Estimates, from a fitted model

For each compound: ML-estimated band gap [eV]; ML-estimated temperature of fusion [kelvin]; ML-estimated Debye temperature [K]; ML-estimated Youngs modulus [GPa]; ML-estimated atomic volume [Å³]
Ba3Sc2Cu2S2O5, 3.00 1800 348 120 16.75
CdCl, 3.54 680 160 25.6 25.8
Na2ZnTe2, 2.54 1000 175 26.5 29.2
Tl2InSbO4, 2.45 1000 194 47.2 18.41
CuIn0.88Al0.12S2, 1.61 1300 282 71 20.8
NaCu3SnSe4, 1.11 1000 209 43.0 23.1
Li2CdGeSe4, 2.20 1000 227 39.3 24.3
FeSb2NO5, 2.21 1100 322 80 14.17